{"compound": "orthorhombic Mg3Sr2O5", "space_group": "No. 59", "method": "ML-r2SCAN", "cohesion energy [eV per atom]": 5.2}
{"compound": "RaPdO3", "space_group": "P63/mmc", "method": "ML-r2SCAN", "cohesion energy [eV per atom]": 4.4}
{"compound": "trigonal Tl2Mg13Ba3Se17", "space_group": "No. 147", "method": "ML-r2SCAN", "cohesion energy [eV per atom]": 3.7}
{"compound": "rhombohedral Tc2NdTb2TeSe4", "space_group": "No. 166", "method": "ML-r2SCAN+rVV10", "cohesion energy [eV per atom]": 5.4}
{"compound": "Pt3P4", "space_group": "Pc", "method": "ML-r2SCAN+rVV10", "cohesion energy [eV per atom]": 5.3}
{"compound": "trigonal MoZr2Sr3O9", "space_group": "No. 152", "method": "ML-r2SCAN", "cohesion energy [eV per atom]": 6.5}
{"compound": "orthorhombic ZnMg3Sr4F16", "space_group": "No. 65", "method": "ML-r2SCAN", "cohesion energy [eV per atom]": 5.0}
{"compound": "Zr5TiRh6", "space_group": "C2/m", "method": "ML-r2SCAN", "cohesion energy [eV per atom]": 6.4}
{"compound": "cubic InBa4As", "space_group": "No. 229", "method": "ML-r2SCAN", "cohesion energy [eV per atom]": 2.9}
{"compound": "orthorhombic Ga2Cu5Ir", "space_group": "No. 55", "method": "ML-r2SCAN", "cohesion energy [eV per atom]": 4.2}
{"compound": "orthorhombic Ru2Pd", "space_group": "No. 63", "method": "ML-r2SCAN", "cohesion energy [eV per atom]": 5.5}
{"compound": "rhombohedral InSc3O4", "space_group": "No. 148", "method": "ML-r2SCAN", "cohesion energy [eV per atom]": 6.3}